We used a machine-learned model to estimate what the named method would give for every value below; these are not calculations or measurements. Some random noise has been added.

When YF3(001) (β-YF3 structure) covered first with 9.2 C atoms per square nanometre and then with RuAl(110) (remark: this method failed a lab check: a work of adhesion's change between two substrates) is treated with ML-estimated r2SCAN+rVV10, the relaxed separation work is 0.8 J/m2.
Turning to Cu(111) on MoB2(10-14) (rhombohedral MoB2 structure) with an amount of S equivalent to 0.17 ML trapped beneath the film (remark: not checked against measurements), the ML-estimated r2SCAN relaxed film-substrate work of separation amounts to about 1.3 J/m2.
Estimated interfacial work of separation for the interface between Os(0001) and ZrO2-ended BaZrO3(001) (cubic perovskite structure) containing 12.3 atoms of N per square nanometre (remark: not checked against measurements) (ML-estimated r2SCAN): about 0.09 J/m2.
Next is S on the Si sublattice at the buried interface of amorphous Y2O3-covered SiGe(001) (remark: an idealized interface; a learned potential made the glass), where ML-estimated r2SCAN puts the segregation energy per atom (most stable interface position minus a position inside the semiconductor) at -2.08 eV.
The table lists the ML-estimated r2SCAN dopant segregation energy (positive if the dopant prefers the semiconductor interior to every interface site) for substitutional Mg on the Si site at the plane of contact between Os (hcp) and Si(001) (remark: an idealized interface) as -3.0 eV.
